Estimates for ideal, clean interfaces

Within ML-r2SCAN+rVV10, the hexagonal PdTe (0001)/orthorhombic Cu2GeTe3 (101) interface is found to have a work of separation of 1.43 J/m². the TaN (11-20) (P-6m2)/orthorhombic MgGeN2 (010) interface was studied in ML-r2SCAN+rVV10 (remark: this method failed a lab check: work of separation), where its work of separation equals 3.36 J/m². R3m RbIO3(11-20) on I4/mmm La2O2Te(103) was studied in ML-r2SCAN+rVV10, where its work of separation equals 0.71 J/m². P3121 Se(10-10) on C2/m MgV2O6(001) was studied in ML-r2SCAN+rVV10, where its work of separation equals 0.26 J/m². the cubic CaS (100)/tetragonal AgInSe2 (101) interface was studied in ML-r2SCAN+rVV10, where its work of separation equals 0.4 J/m². Al (001) in contact with TiO2-terminated cubic perovskite-structured SrTiO3 (001) was studied in ML-r2SCAN+rVV10 (remark: this method failed a lab check: a work of adhesion's change between two substrates), where its work of separation equals 1.19 J/m². the trigonal ZrS2 (0001)/chalcopyrite CuInTe2 (103) interface was studied in ML-r2SCAN+rVV10, where its work of separation equals 0.29 J/m². Within ML-r2SCAN+rVV10, the hexagonal Ru7B3 (11-20)/hexagonal NbSi2 (10-10) interface is found to have a work of separation of 5.51 J/m². Within ML-r2SCAN+rVV10, the hexagonal InN (11-20)/cubic CdSe (110) interface is found to have a work of separation of 0.92 J/m². Within ML-r2SCAN+rVV10, the tetragonal Ti5Se4 (100)/InSe (0001) (P63/mmc) interface (remark: this method failed a lab check: work of separation) is found to have a work of separation of 0.29 J/m². the hexagonal YGa2 (0001)/cubic CeO2 (111) interface was studied in ML-r2SCAN+rVV10 (remark: this method failed a lab check: work of separation), where its work of separation equals 2.43 J/m². Pm-3m HfIr3(111) on R-3m GaGeTe(0001) was studied in ML-r2SCAN+rVV10 (remark: this method failed a lab check: work of separation), where its work of separation equals 1.22 J/m². Within ML-r2SCAN+rVV10, the hexagonal Cr2AlC (0001)/rhombohedral InGaZnO4 (11-20) interface (remark: this method failed a lab check: work of separation) is found to have a work of separation of 2.9 J/m². Within ML-r2SCAN+rVV10, the hexagonal LiPd (10-10)/phase III KNO3 (11-20) interface (remark: this method failed a lab check: work of separation) is found to have a work of separation of 0.66 J/m². R-3 CaSnO3(0001) on R-3c Cr2O3(01-12) was studied in ML-r2SCAN+rVV10, where its work of separation equals 1.14 J/m². I4/mcm W2B(101) on I4/mcm TiSb2(101) was studied in ML-r2SCAN+rVV10, where its work of separation equals 3.54 J/m². the α-V2C (111)/hexagonal ZrNi3 (10-10) interface was studied in ML-r2SCAN+rVV10, where its work of separation equals 4.26 J/m². Within ML-r2SCAN+rVV10, the L21 Co2FeAl (100)/bcc Na (110) interface is found to have a work of separation of 1.32 J/m². Within ML-r2SCAN+rVV10, the orthorhombic ScSi (010)/tetragonal SnO (001) interface (remark: this method failed a lab check: work of separation) is found to have a work of separation of 0.99 J/m². the cubic Nb3Sn (110)/rhombohedral RbSmO2 (10-14) interface was studied in ML-r2SCAN+rVV10 (remark: this method failed a lab check: work of separation), where its work of separation equals 1.46 J/m². the cubic LiZn (100)/hexagonal NiSb (10-11) interface was studied in ML-r2SCAN+rVV10, where its work of separation equals 2.3 J/m². Within ML-r2SCAN+rVV10, the tetragonal V3B2 (110)/cubic KMgF3 (100) interface (remark: this method failed a lab check: work of separation) is found to have a work of separation of 0.99 J/m². I4/mmm TiGa3(001) on Fm-3m NaI(110) was studied in ML-r2SCAN+rVV10 (remark: this method failed a lab check: work of separation), where its work of separation equals 0.62 J/m². P6/mmm LaGa2(0001) on Fd-3m Bi2Ir2O7(111) was studied in ML-r2SCAN+rVV10, where its work of separation equals 4.25 J/m². the perovskite Ti3AlC (100)/InSe (0001) (P-6m2) interface was studied in ML-r2SCAN+rVV10 (remark: this method failed a lab check: work of separation), where its work of separation equals 1.6 J/m². the cubic NbC (100)/hexagonal CuS (0001) interface was studied in ML-r2SCAN+rVV10, where its work of separation equals 1.67 J/m². Within ML-r2SCAN+rVV10, the hexagonal NiAs (10-10)/cubic TbNiSb (110) interface (remark: this method failed a lab check: work of separation) is found to have a work of separation of 1.8 J/m². Within ML-r2SCAN+rVV10, La (111) in contact with TiO2 (101) (rutile type) (remark: this method failed a lab check: a work of adhesion's change between two substrates) is found to have a work of separation of 2.17 J/m². Within ML-r2SCAN+rVV10, the monoclinic Hf2Te (100)/pyrochlore Lu2Sn2O7 (110) interface (remark: this method failed a lab check: work of separation) is found to have a work of separation of 2.72 J/m². Within ML-r2SCAN+rVV10, the orthorhombic SrRuO3 (010)/orthorhombic SrSnO3 (010) interface (remark: this method failed a lab check: work of separation) is found to have a work of separation of 3.09 J/m². the SiO2 (100) (I-42d)/tetragonal Ca4Sb2O (001) interface was studied in ML-r2SCAN+rVV10, where its work of separation equals 1.3 J/m². the bcc K (100)/tetragonal TaAs (103) interface was studied in ML-r2SCAN+rVV10, where its work of separation equals 0.97 J/m².